Estimated by a model fitted to DFT

According to ML-predicted r2SCAN+rVV10, tetragonal SnO₂(101) grown on orthorhombic SiSe₂(100) has an interfacial work of separation of 0.3 J/m².